Approximate values from a learned model for real and hypothetical materials (not calculations)

NiNaRbAs<sub>2</sub> [Cmcm, #63], Ge incorporated on the As sublattice / ML-r2SCAN with HSE06 band edges (remark: further charges may be stable) / charge-state transition level (+/0) referenced to the VBM: 0.2 eV
silver thiogallate [I-42d, #122], Sr incorporated on the Ag sublattice / ML-HSE (remark: further charges may be stable) / charge-state transition level (+/0) referenced to the VBM: 2.3 eV
Au<sub>2</sub>S<sub>3</sub>O<sub>10</sub> [Cmc2<sub>1</sub>, #36], interstitial O / ML-r2SCAN+rVV10 with HSE06 band edges (remark: further charges may be stable) / charge-state transition level (+/0) referenced to the VBM: 1.1 eV
In<sub>2</sub>AgAsS<sub>2</sub> [I-4m2, #119], Hf incorporated on the In sublattice / ML-r2SCAN+rVV10 with HSE06 band edges (remark: further charges may be stable) / charge-state transition level (+/0) referenced to the VBM: 0.8 eV
lanthanum tungsten nitride [P2<sub>1</sub>/m, #11], H interstitial / ML-DD-RSH-CAM (remark: further charges may be stable) / charge-state transition level (+/0) referenced to the VBM: 2.3 eV
CdGa2SiAs4 [I-42m], Ga on Cd's site / ML-HSE (remark: further charges may be stable) / charge-state transition level (+/0) referenced to the VBM: 1.3 eV
Zn<sub>2</sub>BaSi<sub>2</sub>O<sub>7</sub> [Cmcm, #63], Al incorporated on the Zn sublattice / ML-HSE (remark: further charges may be stable) / charge-state transition level (+/0) referenced to the VBM: 5.1 eV
CaTe [F-43m], Li on Ca's site / ML-DD-RSH-CAM (remark: further charges may be stable) / charge-state transition level (+/0) referenced to the VBM: 0.8 eV
MgAs2 [I4122], B on As's site / ML-r2SCAN with HSE06 band edges (remark: further charges may be stable) / charge-state transition level (+/0) referenced to the VBM: 0.4 eV
VCoCa<sub>6</sub>N<sub>6</sub> [R3, #146], Ca vacancy / ML-r2SCAN with HSE06 band edges (remark: further charges may be stable) / charge-state transition level (+/0) referenced to the VBM: 0.5 eV
VZn<sub>2</sub>N<sub>3</sub> [Cmc2<sub>1</sub>, #36], S incorporated on the N sublattice / ML-HSE (remark: further charges may be stable) / charge-state transition level (+/0) referenced to the VBM: 1.8 eV
Ca2NBr [I41/amd], N on Br's site / ML-r2SCAN with HSE06 band edges (remark: further charges may be stable) / charge-state transition level (+/0) referenced to the VBM: 0.6 eV
DyKS<sub>2</sub> [R-3m, #166], P incorporated on the S sublattice / ML-HSE (remark: further charges may be stable; 4f levels left out) / charge-state transition level (+/0) referenced to the VBM: 0.9 eV
YInN<sub>2</sub> [I-42d, #122], interstitial N / ML-r2SCAN with HSE06 band edges (remark: further charges may be stable) / charge-state transition level (+/0) referenced to the VBM: 1.4 eV
germanium diselenide [Fdd2, #43], F incorporated on the Se sublattice / ML-r2SCAN+rVV10 with HSE06 band edges (remark: further charges may be stable) / charge-state transition level (+/0) referenced to the VBM: 1.2 eV
yttrium pyrosilicate [C2/m, #12], N incorporated on the O sublattice / ML-HSE (remark: further charges may be stable) / charge-state transition level (+/0) referenced to the VBM: 1.4 eV
Zr<sub>3</sub>BrCl<sub>7</sub> [P3m1, #156], interstitial Cl / ML-HSE (remark: further charges may be stable) / charge-state transition level (+/0) referenced to the VBM: 0.4 eV
aluminum oxide [C2/m, #12], B incorporated on the Al sublattice / ML-HSE (remark: further charges may be stable) / charge-state transition level (+/0) referenced to the VBM: 0.9 eV
NbAlBa<sub>4</sub>O<sub>8</sub> [P2<sub>1</sub>/c, #14], O vacancy / ML-r2SCAN with HSE06 band edges (remark: further charges may be stable) / charge-state transition level (+/0) referenced to the VBM: 3.9 eV
Bi<sub>2</sub>TeSe<sub>2</sub> [R3m, #160], In incorporated on the Bi sublattice / ML-r2SCAN+rVV10 with HSE06 band edges (remark: further charges may be stable) / charge-state transition level (+/0) referenced to the VBM: 0.0 eV
silicon carbide [P6<sub>3</sub>mc, #186], In incorporated on the Si sublattice / ML-HSE (remark: further charges may be stable) / charge-state transition level (+/0) referenced to the VBM: 0.1 eV
Li2BaS2 [I4/mmm], Li on Ba's site / ML-DD-RSH-CAM (remark: further charges may be stable) / charge-state transition level (+/0) referenced to the VBM: 0.6 eV
VMnSc<sub>2</sub>O<sub>6</sub> [P6<sub>3</sub>cm, #185], O vacancy / ML-DD-RSH-CAM (remark: further charges may be stable) / charge-state transition level (+/0) referenced to the VBM: 2.3 eV
magnesium niobate [Pbcn, #60], interstitial O / ML-r2SCAN with HSE06 band edges (remark: further charges may be stable) / charge-state transition level (+/0) referenced to the VBM: 1.5 eV
Nb<sub>2</sub>AgF<sub>11</sub> [Ibam, #72], S incorporated on the F sublattice / ML-r2SCAN with HSE06 band edges (remark: further charges may be stable) / charge-state transition level (+/0) referenced to the VBM: 1.3 eV
Ga<sub>2</sub>InN<sub>3</sub> [Cmc2<sub>1</sub>, #36], interstitial N / ML-HSE (remark: further charges may be stable) / charge-state transition level (+/0) referenced to the VBM: 1.8 eV
SrLi<sub>2</sub>P<sub>2</sub> [I4/mmm, #139], Li vacancy / ML-HSE (remark: further charges may be stable) / charge-state transition level (+/0) referenced to the VBM: 0.0 eV
ZnLiFrPoSe [I-4m2, #119], interstitial Po / ML-DD-RSH-CAM (remark: further charges may be stable) / charge-state transition level (+/0) referenced to the VBM: 0.7 eV
TiZnSb<sub>2</sub>O<sub>6</sub> [Pm, #6], Al incorporated on the Zn sublattice / ML-HSE (remark: further charges may be stable) / charge-state transition level (+/0) referenced to the VBM: 3.0 eV
SnRa<sub>2</sub>O<sub>4</sub> [Imma, #74], interstitial Ra / ML-r2SCAN with HSE06 band edges (remark: further charges may be stable) / charge-state transition level (+/0) referenced to the VBM: 3.5 eV
Ga<sub>2</sub>BaSi<sub>2</sub>O<sub>7</sub>F<sub>2</sub> [P-1, #2], F vacancy / ML-DD-RSH-CAM (remark: further charges may be stable) / charge-state transition level (+/0) referenced to the VBM: 6.9 eV
silver bismuth disulfide [R-3m, #166], interstitial Ag / ML-HSE (remark: further charges may be stable) / charge-state transition level (+/0) referenced to the VBM: 1.1 eV